A fitted model's guesses for known or invented materials (not simulated directly):

Calculations on Er5AgBi2Sb3 in Cm with ML-r2SCAN+rVV10 yield a Drude plasma frequency of 2.45 eV.

Calculations on LaNiPdGa in R3m with ML-r2SCAN meta-GGA yield a predicted E_gap of 0.00 eV.

With ML-r2SCAN meta-GGA, we obtain for MgSc2NbO5N in P1 an orientation-averaged linear expansion coefficient α(300 K) of 7.0 ×10⁻⁶ K⁻¹.

Calculations on amorphous Si45La40Mo15 oxide with ML-r2SCAN+rVV10 (remark: a learned potential made the glass) yield a formation energy per atom of -3.21 eV atom⁻¹.